Compound  Symmetry  System  Method  Surface energy [J/m²]
Ag2ZnGeSe2S2  Pc  (010) surface  ML-r²SCAN  0.27
(011) Sn2AlY surface  No. 63  -  ML-r²SCAN  0.68
(101) NbTi3B4 surface  No. 6  -  ML-r²SCAN  3.19
Bi7V24SbO72  C2  (20-3) surface  ML-r²SCAN  0.45
(201) RuCo4Mn5 surface  No. 47  -  ML-r²SCAN  2.39
(11-20) Be2Co3Pt surface  No. 191  -  ML-GGA-PBEsol  2.62
Zr6AgIn  Pm-3  (201) surface  ML-r²SCAN  1.78
(100) Ac3SiTe2 surface  No. 51  -  ML-r²SCAN  0.51
(20-21) PbAuY surface  No. 189  -  ML-r²SCAN  0.85
(112) SnHgCa2Te4 surface  No. 123  -  ML-r²SCAN+rVV10  0.43
CoFeSe3  Pca21  (010) surface  ML-r²SCAN+rVV10  0.60
(101) Bi2LaBa2N2 surface  No. 11  -  ML-r²SCAN  0.42
(01-13) MgLu2CS2 surface  No. 164  -  ML-r²SCAN  0.95
K3Bi2O8  R-3m  (01-12) surface  ML-r²SCAN  0.26
(001) MgSc3N surface  No. 12  -  ML-r²SCAN  1.16
(010) FeMg2Na2H8 surface  No. 55  -  ML-r²SCAN  0.47